Estimates for ideal, clean interfaces

Q: What does ML-estimated r2SCAN+rVV10 give for P63mc MgTe(10-10) on I4/mmm Ba2ZnN2(101)?
A: The ideal work of separation (W_sep) is 0.6 J/m2.

Q: What does ML-estimated r2SCAN+rVV10 give for La2GeI2(0001) covered by Sr2NBr(10-14)?
A: The ideal work of separation (W_sep) is 0.4 J/m2.

Q: What does ML-estimated r2SCAN+rVV10 give for MgTe2(100) covered by Sc3InN(100) (remark: this method failed a lab check: work of separation)?
A: The ideal work of separation (W_sep) is 2.7 J/m2.

Task: estimate the ML-estimated r2SCAN+rVV10 result for TaC(100) covered by Ti9Se2(010).
Answer: ideal work of separation (W_sep) 2.2 J/m2

Q: What does ML-estimated r2SCAN+rVV10 give for Na(110) covered by IrO2(100)?
A: The ideal work of separation (W_sep) is 2.4 J/m2.

Task: estimate the ML-estimated r2SCAN+rVV10 result for the Ti-terminated TiB2(0001) (aluminium diboride type)/CuZn(110) interface (remark: this method has passed no lab check, and failed one on pairs that react).
Answer: separation work 4.1 J/m2

Task: estimate the ML-estimated r2SCAN+rVV10 result for Fe3Si(110) covered by Mn2Au(103).
Answer: ideal work of separation (W_sep) 3.3 J/m2

Q: What does ML-estimated r2SCAN+rVV10 give for ZrSe3(001) covered by Bi2Te3(0001)?
A: The ideal work of separation (W_sep) is 0.3 J/m2.